Approximate values from a learned model for real and hypothetical materials (not calculations):

monoclinic C6H5N2O6Rb (P2_1/c, monoclinic) was studied in ML-r²SCAN+rVV10, where its ω_max equals 3381 cm^-1.
monoclinic K3VO8Pb (Cm, monoclinic) was studied in ML-r²SCAN, where its ω_max equals 1071 cm^-1.
Within ML-r²SCAN+rVV10, TlRhBr6 (C2/m) is found to have an ω_max of 256 cm^-1.
Within ML-r²SCAN, orthorhombic La3O2F5 (Pnma, orthorhombic) is found to have an ω_max of 544 cm^-1.
Within ML-r²SCAN+rVV10, monoclinic potassium tin hydride KSnH (P2_1/m, monoclinic) is found to have an ω_max of 1650 cm^-1.
Within ML-r²SCAN+rVV10, monoclinic uranium indium oxide UIn2O6 (C2/c, monoclinic) is found to have an ω_max of 802 cm^-1.
Within ML-r²SCAN, tetragonal O5Si4 (P4_12_12, tetragonal) is found to have an ω_max of 1077 cm^-1.
rhombohedral Sr6BiCoAl6O18 (R-3, rhombohedral) was studied in ML-r²SCAN+U, where its ω_max equals 900 cm^-1.
Within ML-r²SCAN, ScTa3N6 (P6322) is found to have an ω_max of 868 cm^-1.
Within ML-r²SCAN+rVV10, NiGe3Te2S8 (Fddd) is found to have an ω_max of 413 cm^-1.
monoclinic MgN6 (P2_1/c, monoclinic) was studied in ML-r²SCAN+rVV10, where its ω_max equals 2343 cm^-1.
rhombohedral magnesium titanium nitride MgTiN2 (R-3m, rhombohedral) was studied in ML-r²SCAN, where its ω_max equals 737 cm^-1.
IrF4 (Fdd2) was studied in ML-r²SCAN, where its ω_max equals 687 cm^-1.
Within ML-r²SCAN, monoclinic magnesium tin oxide Mg2Sn3O8 (C2/m, monoclinic) is found to have an ω_max of 701 cm^-1.
tetragonal rubidium lead bromide RbPb2Br5 (I4/mcm, tetragonal) was studied in ML-r²SCAN+rVV10, where its ω_max equals 155 cm^-1.
trigonal indium tungsten oxide In2WO6 (P-31m, trigonal) was studied in ML-r²SCAN, where its ω_max equals 825 cm^-1.